According to ML-DFT-HSE06, triclinic Lu5Y11O24 (space group P1) has an electronic permittivity of 3.56.

According to ML-DFT-r2SCAN, monoclinic Sn4S5 (space group P21) has a shear modulus of 12.1 GPa.